compound; space group; functional; remark; estimated volume deformation potential of the minimum direct band gap [eV]
Ac4Ho2Ge4B4O23; P21/c; ML-DFT-r2SCAN; 4f levels left out; -4.5
Nb2Pd3Se8; Pbam; ML-DFT-r2SCAN; -; 1.5
VZnGa5O10; P1; ML-DFT-r2SCAN; -; -2.1
Ba8Y7Cu9O24; R3m; ML-DFT-r2SCAN; -; -1.6
InTaF6; R-3; ML-r2SCAN+U; -; 4.7
Na2Cd3F8; R-3m; ML-DFT-r2SCAN; -; -0.8
SrNb(CO3)2; P-1; ML-DFT-r2SCAN; -; 1.3
C9H8O4Se; P1; ML-r2SCAN+rVV10; -; 1.7
Ti7O8N4; P1; ML-DFT-r2SCAN; -; 0.0
Y4MnOS6; P63mc; ML-DFT-r2SCAN; -; 2.9
Mg3SnSe2F6; P-3m1; ML-DFT-r2SCAN; -; -1.6
C4H18CaCl2O8; C2/c; ML-r2SCAN+rVV10; -; -3.1